Machine-learning estimates, not calculations

Within surrogate DFT-HSE06, the barium-beryllium pair (Ba_{Al}–Beᵢ) in corundum (Al₂O₃) is found to have an E_bind (positive means attraction) for Fermi energy at the conduction band edge of 0.4 eV.